Neural-network predictions:

## Cs7Pa2AgO8 (C2/m)
ML-r2SCAN+rVV10 results
predicted band gap: 1.5 eV

## Cs2In7Sb (P4mm)
ML-r²SCAN results
shear modulus: 14 GPa

## TaNi2Ga in contact with AlN (10-10)
ML-r²SCAN results
interface energy: 2.1 J/m²

## Ca3Ga4Si2 (P-62m)
ML-r²SCAN results
bulk modulus: 58 GPa

## InTiSe glass (atomic ratio In:Ti:Se = 40:8:52)
ML-r2SCAN with HSE06's shift results
remark: a learned potential made the glass; this method failed a lab check
predicted Tauc gap: 1.2 eV

## HfGe in contact with diamond (001)
ML-r2SCAN with HSE06 band edges results
remark: this method failed a lab check
electron barrier: 3.9 eV

## LaVAs3 (Pbcm)
ML-r²SCAN results
predicted band gap: 0.0 eV

## Na7ScHf2N6 (P-31m), neutral nitrogen vacancy (VN), N-rich
ML-r²SCAN results
formation energy: 2.7 eV